the GaAs/AlSb heterojunction, coherently strained to (001)-oriented GaAs was studied in ML-HSE06+SOC (remark: this method failed a lab check), where its hole barrier from the first layer into the second equals -0.71 eV. Within ML-RPBE, tetragonal Sb2HfGa (112) (space group I4/mmm) is found to have an adsorption energy of N by RPBE of -0.16 eV. YSe(100) on a BAs(110) substrate was studied in ML-r2SCAN+rVV10 with HSE06 band edges (remark: this method failed a lab check), where its electron barrier equals 1.54 eV. monoclinic ZrSi11N16 (10-1) (space group Pm) was studied in ML-r2SCAN, where its surface energy equals 2.22 J/m2. Within ML-r2SCAN with HSE06's shift, amorphous Ge67Te18Se9S6 (remark: a learned potential made the glass; this method failed a lab check) is found to have a predicted Tauc gap of 0.37 eV. Within ML-r2SCAN+rVV10 with HSE06 band edges, Fdd2 Au2O3(010) on I-42m Cu2HgGeS4(001) is found to have a valence offset (film less substrate) of -0.57 eV. Within an ML model of a dielectric-dependent hybrid+SOC, the YScO3/CaZrO3 heterojunction, coherently strained to (001)-oriented GdScO3 (remark: this method failed a lab check) is found to have a hole barrier from the first layer into the second of 0.61 eV. Within ML-DD-RSH-CAM, a N self-interstitial in tetragonal Be2CaN2 (space group I4/mcm) (remark: further charges may be stable) is found to have a transition level above valence band (0/-1) of 2.35 eV. Within ML-r2SCAN, K3Bi3US8 (space group R-3m) (remark: without LO-TO splitting) is found to have a highest zone-center phonon frequency of 280 cm-1. GaSb covered by a-B2O3 was studied in ML-r2SCAN with hybrid band edges (remark: a learned potential made the glass; this method failed a lab check), where its electron barrier equals 4.27 eV. Within ML-r2SCAN+rVV10, orthorhombic NbRb7As4 (space group Pmn21) (T = 300 K) is found to have an isotopically pure lattice thermal conductivity of 0.37 W/(m K). Within ML-r2SCAN+rVV10, amorphous Ag36In9Mg7Se48 (remark: a learned potential made the glass) is found to have a formation energy of -0.35 eV/atom. CuPd(110) deposited on SnO2-terminated BaSnO3(001) (cubic perovskite type) was studied in ML-r2SCAN+rVV10 (remark: this method failed a lab check), where its work of separation equals 1.73 J/m². Within ML-r2SCAN, the (10-10) surface of CaMgSnO4 (space group P63mc) is found to have an ionization energy of 5.34 eV. Within ML-r2SCAN, orthorhombic CaCO3 (space group Pnma) is found to have an electronic permittivity of 2.73. amorphous Si0.89Zr0.11O1.53N0.313 was studied in ML-r2SCAN+rVV10 (remark: a learned potential made the glass), where its formation energy equals -2.64 eV/atom. Within ML-r2SCAN+rVV10, monoclinic Cs2CdSiSnSe6 (space group P21) (temperature: 300) is found to have a mean lattice thermal conductivity with one isotope of each element at 300 K by the Boltzmann equation in r2SCAN of 0.33 W/(m K). the Y5Si3/GaSb(001) contact was studied in ML-r2SCAN, where its interface energy equals -0.59 J/m². monoclinic Ga2Sr4O7 (space group P21/c) was studied in ML-HSE06, where its static dielectric constant equals 15.4. S migration by the vacancy mechanism in Zr9V4S (space group Cmcm) (path: the easiest) was studied in ML-r2SCAN+rVV10 on a learned potential's paths, where its migration barrier equals 2.40 eV. hexagonal Rh2Ir3NiLa3 (space group P-6m2) was studied in ML-r2SCAN, where its bulk modulus equals 149 GPa. Within ML-r2SCAN, orthorhombic Rh7PtCo15 (space group Cmce) is found to have a predicted band gap of 0.00 eV. Within ML-r2SCAN, FeAl3Ni3 (space group P63/m) is found to have a formation energy of -0.39 eV/atom. triclinic Zr6O11 (space group P-1) was studied in ML-r2SCAN+U, with HSE06's ε∞, where its static dielectric constant equals 26.4.